# Output of a DFT surrogate for real and hypothetical materials (not calculations)

With ML-r2SCAN meta-GGA, we obtain for the (111) surface of ReRhP [Pnma] a work function Φ of 4.74 eV. With ML-r2SCAN meta-GGA, we obtain for Nb₃Al₂InCuRh [Amm2] an intrinsic resistivity at 300 K of 62 micro-ohm cm. Calculations on strontium thorium oxide (Sr₆ThO₈) [Fm-3m] with ML-r2SCAN meta-GGA yield a κL (avg., isotopically pure, 300 K, r2SCAN-BTE) of 3.8 W m⁻¹ K⁻¹. With ML-HSE06+SOC, we obtain for the junction between In₀.₅Ga₀.₅Sb and In₀.₆₂₅Ga₀.₃₇₅As₀.₆₈₇₅Sb₀.₃₁₂₅ grown on In₀.₃₇₅Al₀.₆₂₅Sb(001) (remark: this method failed a lab check) an Ev(In₀.₅Ga₀.₅Sb) - Ev(In₀.₆₂₅Ga₀.₃₇₅As₀.₆₈₇₅Sb₀.₃₁₂₅) of 0.13 eV. Calculations on a neutral O vacancy in TlPaVO5 [C2/c] (O-rich) with ML-HSE06 hybrid DFT yield a ΔEf of 4.97 eV. With ML-r²SCAN+rVV10, we obtain for the (2 0 -1) facet of copper mercury zirconium telluride (CuHgZrTe₃) [C2/m] a work function Φ of 4.69 eV. Calculations on Cs₂ReI₄Cl₂ [C2/m] with ML-r²SCAN+rVV10 yield a ΔEf of -1.16 eV/atom. With ML-r²SCAN with hybrid band edges, we obtain for a-Nd₀.₉B₀.₁O₁.₅/4H-SiC (remark: a learned potential made the glass; this method failed a lab check; 4f levels left out) a conduction band offset (Nd₀.₉B₀.₁O₁.₅ relative to 4H-SiC) of -0.01 eV. Calculations on a MoB/Si(111) Schottky contact with ML-r²SCAN with HSE06 band edges (remark: this method failed a lab check) yield an n-type barrier height of 0.59 eV. With ML-r2SCAN meta-GGA, we obtain for a ZrPd₃/c-BN(001) Schottky contact an areal energy density of the interface of 4.20 J m⁻². Calculations on MnAsTe₄ [P2/m] with ML-r²SCAN+rVV10 yield a plasma energy of 3.31 eV. With ML-HSE06+SOC, we obtain for In0.9375Ga0.0625As/In0.75Al0.25As on InP(001) (remark: this method failed a lab check) an Ev(In₀.₉₃₇₅Ga₀.₀₆₂₅As) - Ev(In₀.₇₅Al₀.₂₅As) of 0.19 eV.